# Predictions of a model fitted to DFT for known or invented materials

Crystal & Symmetry & System & Functional & Remark & Result \\
\hline
largely disordered BeTa/a-HfO2 & - & - & ML-DFT (r2SCAN) & a learned potential made the glass; this method failed a lab check & effective work function of the metal on the dielectric 3.69 eV \\
(ZrO2)0.455(Ta2O5)0.136(HfO2)0.205(TiO2)0.205 glass & - & - & ML-r2SCAN+rVV10 & a learned potential made the glass & mass density (ρ) 6.61 g/cc \\
BeSiGeO4 & P4122, no. 91 & - & ML-r2SCAN+U & - & predicted band gap Eg 3.98 eV \\
ordered Ca2Ge0.5Si0.5 & Cmmm, no. 65 & - & ML-DFT (r2SCAN) & - & predicted band gap Eg 0.00 eV \\
O in an hcp Co matrix (T = 600 K) & - & - & ML-DFT (r2SCAN) & - & GB segregation free energy -0.89 eV \\
Eu-Cd-In compound Eu2Cd6In & Cmcm, no. 63 & (130) surface plane & ML-DFT (r2SCAN) & - & workfunction 3.57 eV \\
Ga12Al3BiP16 & I-43m & Al on Bi's site, in the growth that favours it most & ML-r2SCAN+rVV10 with HSE06 band edges & further charges may be stable & energy of defect formation with the Fermi level at the gap centre 0.01 eV \\
yttrium silver indium telluride Y2AgInTe5 & P1, no. 1 & - & ML-hybrid DFT (HSE06) & - & predicted band gap Eg 1.15 eV \\